{"formula": "junction between In0.5625Al0.4375As0.9375Sb0.0625 and In0.25Al0.75As0.625Sb0.375, (110) orientation, at the in-plane lattice constant of GaSb", "xc": "ML-HSE06 with spin–orbit coupling", "remark": "this method failed a lab check", "electron barrier from the first layer into the second [eV]": 0.59}
{"formula": "Nb2PSe", "sg": "R-3m", "case": "(10-17)-oriented surface", "xc": "ML-r2SCAN+rVV10", "surface energy [J/m2]": 1.14}
{"formula": "crystalline Zr3MoN4 on amorphous HfO2, with 7 O/nm² at the interface", "xc": "ML-DFT (r2SCAN)", "remark": "a learned potential made the glass; this method failed a lab check", "effective work function [eV]": 4.65}
{"formula": "SrMn2V2O8", "sg": "I41cd", "xc": "ML-r2SCAN+U", "energy of formation [eV/atom]": -2.55}
{"formula": "La2Cu2O5", "sg": "C2/c", "case": "neutral vacant O site, O-rich chemical potentials", "xc": "ML-DFT (r2SCAN)", "defect formation energy [eV]": 2.39}
{"formula": "K2SnF6", "sg": "Fm-3m", "xc": "ML-r2SCAN+rVV10", "hole mass [m_e]": 8.2}
{"formula": "Hf3IrC", "sg": "Pm-3m", "case": "neutral Hf vacancy, Hf-rich", "xc": "ML-DFT (r2SCAN)", "defect formation energy [eV]": 3.17}
{"formula": "Th2Mn2SiSn3", "sg": "P-4m2", "xc": "ML-DFT (r2SCAN)", "shear modulus [GPa]": 44.0}
{"formula": "PtGa2SiS6", "sg": "P-4", "case": "(100)-oriented surface, from the bulk band edges", "xc": "ML-hybrid DFT (HSE06)", "ionization energy [eV]": 6.91}
{"formula": "CuHgCdInTe4", "sg": "I-4", "xc": "ML-DFT (r2SCAN)", "remark": "without LO-TO splitting", "top optical phonon [cm-1]": 172}
{"formula": "Ti4CuN2", "sg": "Cmcm", "case": "(150)-oriented surface", "xc": "ML-r2SCAN+rVV10", "work function [eV]": 3.68}
{"formula": "Ga2MoO6", "sg": "P63/mmc", "xc": "ML-DFT (r2SCAN)", "remark": "without LO-TO splitting", "top optical phonon [cm-1]": 891}
{"formula": "MgZrIr2", "sg": "R-3m", "xc": "ML-DFT (r2SCAN)", "plasma frequency [eV]": 2.45}
{"formula": "RhPb2 deposited on AlSb(001)", "xc": "ML-DFT (r2SCAN)", "interface energy [J/m²]": 0.33}
{"formula": "CdRhB2Bi4", "sg": "I-42m", "case": "(001)-oriented surface", "xc": "ML-r2SCAN+rVV10", "surface energy [J/m2]": 0.38}
{"formula": "GaN", "sg": "P63mc", "case": "Ga-site Ni", "xc": "ML-hybrid DFT (HSE06)", "remark": "further charges may be stable", "transition level above valence band (+1/0) [eV]": 0.05}
{"formula": "Ta2N(0001) on a Ru(0001) substrate, lattice match 2", "xc": "ML-r2SCAN+rVV10", "remark": "this method failed a lab check", "work of separation [J/m²]": 6.44}
{"formula": "Sn2Ge2ClF7", "sg": "P21", "xc": "ML-hybrid DFT (HSE06)", "predicted band gap [eV]": 4.71}
{"formula": "Mn12PH13C4Cl2", "sg": "C2/c", "xc": "ML-hybrid DFT (HSE06)", "predicted band gap [eV]": 1.89}
{"formula": "LaTaN2", "sg": "P63/mmc", "case": "neutral vacant N site, N-rich chemical potentials", "xc": "ML-DFT (r2SCAN)", "defect formation energy [eV]": 3.72}
{"formula": "AlAu4Se8", "sg": "F-43m", "case": "(100)-oriented surface", "xc": "ML-DFT (r2SCAN)", "work function [eV]": 5.55}
{"formula": "Ba3HfF10", "sg": "Cmcm", "case": "interstitial H, in the growth that favours it most", "xc": "ML-r2SCAN with HSE06 band edges", "remark": "further charges may be stable", "formation energy with Fermi level in mid gap [eV]": 0.93}
{"formula": "K4RhIr3S8", "sg": "R-3m", "case": "(0001)-oriented surface", "xc": "ML-DFT (r2SCAN)", "surface energy [J/m2]": 0.58}
{"formula": "Fm-3m Li2O(111) on Fm-3m SrO(100)", "xc": "ML-r2SCAN+rVV10", "remark": "this method failed a lab check", "work of separation [J/m²]": 0.52}